These calculated values have been blurred a little, so none is exact

diamond cubic Si (Fd-3m), extra, interstitial H atom beside Pd on the Si site; approximate HSE06; fixed-charge binding energy (q = +1): 1 eV
α-Al2O3, F_O-Zr_Al complex; approximate HSE06; binding energy (positive if they attract) (F_O(-1) + Zr_Al(0) → F_O–Zr_Al(-1)): 2.06 eV
wurtzite GaN, Fe occupying one Ga site with a single Li atom replacing Ga as its nearest neighbour; approximate HSE06; binding energy of the pair in charge state -1: 0.43 eV
monoclinic ZrO2 (P21/c), F-on-O substitution immediately neighbouring one Y atom in place of a host Zr atom; approximate HSE06; binding energy associated with F_O(+1) + Y_Zr(0) → F_O–Y_Zr(+1): 0.14 eV